MgAu4Zn5 (C2/m) was studied in ML-HSE06 hybrid DFT, where its estimated electronic band gap equals 0.00 eV.